Task: estimate the ML-r²SCAN result for triclinic Rh7Pd5 (space group P1).
Answer: resistivity times mean free path along worst axis 8.7 ×10⁻¹⁶ Ω m²

Q: What does ML-r²SCAN give for hexagonal YBaH2Pt6B2 (space group P6/mmm)?
A: The resistivity times mean free path along worst axis is 28.6 ×10⁻¹⁶ Ω m².

Task: estimate the ML-r²SCAN result for SrRhZnGa2 (space group P4/mmm).
Answer: resistivity times mean free path along worst axis 20.3 ×10⁻¹⁶ Ω m²

Q: What does ML-r²SCAN give for tetragonal Y2VPtW (space group P4/mmm)?
A: The resistivity times mean free path along worst axis is 26.9 ×10⁻¹⁶ Ω m².